A fitted model's guesses for known or invented materials (not calculations).

ML-r2SCAN+rVV10 run on 59.7ZnO–22.1Ga2O3–7.8Al2O3–10.4ZrO2 glass (mol%) (remark: a learned potential made the glass) finished: Young's modulus of elasticity = 103 GPa
ML-RPBE run on Fe5Co2Pd2 in I4/mmm, (109) surface finished: Ead of H using RPBE = -0.44 eV
ML-r2SCAN+rVV10 run on bilayer V2NbI4 (remark: this method failed a lab check) finished: work of adhesion = 0.248 J m-2
ML-r2SCAN+rVV10 run on monoclinic Ba2Bi2O5(10-1)/trigonal AlPO4(0001) interface (remark: this method failed a lab check) finished: interfacial work of separation = 1.88 J m-2
ML-r2SCAN+rVV10 run on ordered MgSn0.75Ge0.25N2 in #6 finished: ΔHf = -0.56 eV per atom
ML-r²SCAN run on Sc5TaPb3 intermetallic in #193, (10-10) surface finished: work function φ = 4.15 eV
ML-r2SCAN+rVV10 run on C10H12O4N2 in #2 finished: effective mass of holes = 6.5 m_0
ML-r2SCAN+rVV10 with HSE06 band edges run on P-3m1 MgI2(0001) on Pna21 CdP2(110), fit 3 finished: valence-band edge of MgI2 above that of CdP2 = -2.19 eV
ML-r2SCAN+rVV10 run on Os(0001)/ML α-In2Se3 (octahedral In down) junction finished: unrelaxed interfacial cleavage energy = 2.54 J m-2
ML-r²SCAN run on ordered SrCaZrSi0.5Ge0.5O6 in #164 finished: ΔHf = -3.19 eV per atom
ML-r2SCAN+rVV10 run on K2GeTe4 in Pnma, (010) surface finished: E_vac − E_VBM = 4.41 eV
ML-r2SCAN, quasi-harmonic to first order run on barium scandium oxide Ba2Sc2O5 in #160 finished: αV/3 at room temperature (r2SCAN) = 9.9 ppm/K
ML-r2SCAN+rVV10 run on copper indium titanium selenide CuInTiSe4 in #82, at 300 K finished: kL (no isotope scattering) = 3.5 W/m-K
ML-HSE06 with spin–orbit coupling run on interface of AlSb with In0.375Al0.625As0.5Sb0.5 (substrate: CdS0.6875Se0.3125(001)) (remark: this method failed a lab check) finished: valence-band edge of AlSb above that of In0.375Al0.625As0.5Sb0.5 = 0.20 eV
ML-r2SCAN+rVV10 run on CaMo2P2S6O6 in #4 finished: ΔHf = -1.63 eV per atom
ML-r2SCAN+U+rVV10 and HSE06 run on lithium iron bromide Li2FeBr4 in #65 finished: static dielectric constant = 9.6
ML-r2SCAN+rVV10 run on trigonal CaI2(0001)/monoclinic TaTe2(20-1) interface (remark: this method failed a lab check) finished: interfacial work of separation = 0.20 J m-2
ML-r²SCAN run on Ti2Tc2C2N in #8 finished: estimated VBM–CBM gap = 0.00 eV
ML-r2SCAN+U+rVV10 run on potassium hexachloromanganate(II) (K4MnCl6) in #167, (11-20) surface finished: E_vac − E_VBM = 5.43 eV
ML-r2SCAN+rVV10 run on Cu2Ge2Se3 in #199 finished: average lattice thermal conductivity κL at room temperature without isotope scattering (Boltzmann transport equation, r2SCAN) = 0.71 W/m-K
ML-r²SCAN run on ordered Cs0.5Li0.5F in #129 finished: estimated VBM–CBM gap = 7.10 eV
ML-r²SCAN run on strontium tin oxide Sr5Sn3O11 in #6, (010) surface finished: E_vac − E_VBM = 5.04 eV
ML-r2SCAN with HSE06 band edges run on yttrium oxide (Y2O3) in #12, Ge_Y defect, in the growth that favours it most (remark: further charges may be stable) finished: formation energy (EF = Eg/2) = 1.52 eV
ML-r²SCAN run on a-Al2O3 with a crystalline Mo3TiN4 metal gate, with 2 O/nm² at the interface (remark: a learned potential made the glass; this method failed a lab check) finished: effective work function (EWF) = 4.37 eV